Estimated by a model fitted to DFT

crystal & theory & remark & work of separation [J/m²] \\
\hline
RbNdO2(0001) on top of tin dioxide (100) & surrogate r2SCAN+rVV10 & - & 0.69 \\
SrPd2(110) on top of TiTc(110) & surrogate r2SCAN+rVV10 & - & 3.15 \\
gold(111)/Ti-ended 211 MAX-structured Ti2AlN(0001) stack & surrogate r2SCAN+rVV10 & this method has passed no lab check, and failed one on pairs that react & 4.59 \\
strontium oxide (100) on top of potassium magnesium fluoride (100) & surrogate r2SCAN+rVV10 & - & 0.6 \\
Pm-3m ScAl3(110) on Ccce AuSn4(110) & surrogate r2SCAN+rVV10 & - & 1.89 \\
indium(101) on top of lanthanum monosulfide (100) & surrogate r2SCAN+rVV10 & - & 1.2 \\
TiIr3(100) on top of bismuth germanate (100) & surrogate r2SCAN+rVV10 & this method failed a lab check: work of separation & 2.08 \\
iridium(110) on top of platinum monogermanide (011) & surrogate r2SCAN+rVV10 & - & 3.54 \\